# Estimates from a network trained on simulations for possibly hypothetical materials (not calculations)

At the ML-r²SCAN level, the (21-30) surface of Zr2V3Cu (space group P63/mmc) shows a surface energy γ of 2.0 J m⁻². At the ML-r2SCAN+rVV10 level, GeSbS(0 0 1) (space group Pnna, orthorhombic) shows a surface energy γ of 0.2 J m⁻². According to ML-r2SCAN+rVV10, the (031) surface of NbF2Cl2 (space group Immm) has a surface energy γ of 0.2 J m⁻². According to ML-GGA-PBEsol, TiNb₆Si(10-10) (space group R-3m, rhombohedral) has a surface energy γ of 2.4 J m⁻². According to ML-r²SCAN, the (11-20) surface of Zr26Ga6C4N7 (space group P-3) has a surface energy γ of 2.1 J m⁻². According to ML-r²SCAN, Mg₁₇Zn₅K₂Se₂₄(3 1 0) (space group Pm, monoclinic) has a surface energy γ of 0.5 J m⁻². At the ML-r2SCAN+rVV10 level, the (021) surface of HfO2 (space group Pbcn) shows a surface energy γ of 1.8 J m⁻². According to ML-r2SCAN+rVV10, Rb₃SbTe₄(2 2 1) (space group Cmc2₁, orthorhombic) has a surface energy γ of 0.3 J m⁻². At the ML-r²SCAN level, Hf₃MnCo₈(01-15) (space group R3m, rhombohedral) shows a surface energy γ of 2.6 J m⁻². According to ML-r²SCAN, CaAl₂GeO₆(2 0 -1) (space group P2₁/c, monoclinic) has a surface energy γ of 1.3 J m⁻². At the ML-r2SCAN+rVV10 level, B2 barium telluride(1 1 1) shows a surface energy γ of 0.5 J m⁻². At the ML-r²SCAN level, VPd₂As(1 1 0) (space group Fm-3m, cubic) shows a surface energy γ of 1.0 J m⁻². At the ML-r²SCAN level, TiV₂N₃(11-20) (space group P6₃/mcm, hexagonal) shows a surface energy γ of 2.1 J m⁻². According to ML-r²SCAN, Sr₂Ca₃Ti₅O₅F₂₀(0 1 0) (space group P222, orthorhombic) has a surface energy γ of 0.5 J m⁻². At the ML-r²SCAN level, the (01-18) surface of PrYb7V8O32 (space group R3m) shows a surface energy γ of 0.8 J m⁻². At the ML-r²SCAN level, MgMnTe₂(1 0 3) (space group I-42d, tetragonal) shows a surface energy γ of 0.5 J m⁻².